Q: What does ML-DFT-HSE06 give for trigonal Eu2Ta4V15S36 (No. 164)?
A: The estimated band gap is 0.00 eV.

Task: estimate the ML-DFT-HSE06 result for rhombohedral YIn7O12 (No. 146).
Answer: estimated band gap 3.02 eV

Task: estimate the ML-DFT-HSE06 result for orthorhombic K3Cu2NiF9 (No. 63).
Answer: estimated band gap 3.92 eV

Task: estimate the ML-DFT-HSE06 result for Ba2CuH2S2 (I4/mmm).
Answer: estimated band gap 0.36 eV

Q: What does ML-DFT-HSE06 give for monoclinic Ag4Ga3Ru(SO4)8 (No. 12)?
A: The estimated band gap is 2.42 eV.

Task: estimate the ML-DFT-HSE06 result for YIn2Ga7N10 (P21/m).
Answer: estimated band gap 2.04 eV

Q: What does ML-G0W0 with spin-orbit coupling give for Be2Cd2TeSe3 (C2)?
A: The estimated band gap is 2.81 eV.

Task: estimate the ML-DFT-HSE06 result for triclinic FeInIrS5 (No. 2).
Answer: estimated band gap 1.08 eV

Task: estimate the ML-DFT-HSE06 result for monoclinic LaMn7O12.
Answer: estimated band gap 0.00 eV

Task: estimate the ML-DD-r2SCANH with spin-orbit coupling result for KSrCuBr4 (P21/m).
Answer: estimated band gap 5.29 eV

Task: estimate the ML-DFT-HSE06 result for tetragonal Bi4Au2O9 (No. 114).
Answer: estimated band gap 2.41 eV

Task: estimate the ML-DFT-HSE06 result for tetragonal Cs2TaNiSe4 (No. 87).
Answer: estimated band gap 2.32 eV

Q: What does ML-DFT-HSE06 give for monoclinic Tb2CBrCl (No. 4) (remark: 4f levels left out)?
A: The estimated band gap is 1.34 eV.

Q: What does ML-DFT-HSE06 give for trigonal Mg2CaF6 (No. 164)?
A: The estimated band gap is 9.41 eV.

Q: What does ML-DFT-HSE06 give for K2Y2OMo4 (Pbcn)?
A: The estimated band gap is 0.00 eV.

Task: estimate the ML-DFT-HSE06 result for tetragonal Co3P2 (No. 139).
Answer: estimated band gap 0.00 eV